## AlRu4Hf3 (Im-3m), (110) slab
ML-r²SCAN results
DFT-r2SCAN adsorption energy of atomic fluorine: -2.0 eV

## ZrCr2/zinc oxide (0001)
ML-r2SCAN with HSE06 band edges results
remark: this method failed a lab check
barrier height ΦBn: -0.6 eV